Crystal  Symmetry  Method  Bulk modulus [GPa]
CaGa2Al  Cm, no. 8  ML-DFT-r2SCAN  58